# Learned estimates of DFT results for possibly hypothetical materials

NbAl2Rh intermetallic in Ama2 by ML-r2SCAN meta-GGA -> P-wave velocity VP 6.44 km s⁻¹
gallium chromium fluoride (Ga2CrF9) in Pnna by ML-r²SCAN+U -> P-wave velocity VP 6.05 km s⁻¹
La3Zr2Al33Cu intermetallic in C2 by ML-r2SCAN meta-GGA -> P-wave velocity VP 6.44 km s⁻¹
hafnium diarsenide in Pnma by ML-r2SCAN meta-GGA -> P-wave velocity VP 4.84 km s⁻¹
Ca10La3YAl25 intermetallic in P-43m by ML-r2SCAN meta-GGA -> P-wave velocity VP 6.36 km s⁻¹
RbCuOF3 in Pbam by ML-r²SCAN+U -> P-wave velocity VP 3.68 km s⁻¹
Ba5MgAl4 intermetallic in P4/mmm by ML-r2SCAN meta-GGA -> P-wave velocity VP 3.45 km s⁻¹
La2Rh3IrGa4 intermetallic in P-4m2 by ML-r2SCAN meta-GGA -> P-wave velocity VP 4.40 km s⁻¹
Pd5TaBi intermetallic in P4/mmm by ML-r2SCAN meta-GGA -> P-wave velocity VP 3.87 km s⁻¹
Sc6Ge2BiPd8Se5 in C2/m by ML-r²SCAN+rVV10 -> P-wave velocity VP 4.38 km s⁻¹
BaIrZn3 intermetallic in Pm-3m by ML-r2SCAN meta-GGA -> P-wave velocity VP 3.82 km s⁻¹
strontium iridium indium germanide (SrIrIn2Ge) in I4mm by ML-r2SCAN meta-GGA -> P-wave velocity VP 3.75 km s⁻¹
lanthanum hafnium copper nitride (La3Hf6CuN5) in Cmmm by ML-r2SCAN meta-GGA -> P-wave velocity VP 4.89 km s⁻¹
Mg4Se3 in R-3 by ML-r2SCAN meta-GGA -> P-wave velocity VP 4.72 km s⁻¹
VMnFe5Co intermetallic in C2/m by ML-r2SCAN meta-GGA -> P-wave velocity VP 5.93 km s⁻¹
Li4Pr3Cu4 in Immm by ML-r2SCAN meta-GGA -> P-wave velocity VP 3.50 km s⁻¹
Zr6Ru7Ag16 intermetallic in Fm-3m by ML-r2SCAN meta-GGA -> P-wave velocity VP 4.55 km s⁻¹
SrCuZn2 in R3m by ML-r2SCAN meta-GGA -> P-wave velocity VP 3.86 km s⁻¹
manganese sulfide (Mn5S8) in P-3m1 by ML-r2SCAN meta-GGA -> P-wave velocity VP 4.78 km s⁻¹
La4Co3Ir intermetallic in Pmm2 by ML-r2SCAN meta-GGA -> P-wave velocity VP 3.10 km s⁻¹
Li4Ca6Co6Ag2N3 in Cmmm by ML-r2SCAN meta-GGA -> P-wave velocity VP 5.12 km s⁻¹
MgRhSO6 in P-31c by ML-r2SCAN meta-GGA -> P-wave velocity VP 7.51 km s⁻¹
SrAu3Al2 intermetallic in P6/mmm by ML-r2SCAN meta-GGA -> P-wave velocity VP 3.81 km s⁻¹
lanthanum tin tungsten oxide (La17Sn6WO36) in P1 by ML-r2SCAN meta-GGA -> P-wave velocity VP 4.44 km s⁻¹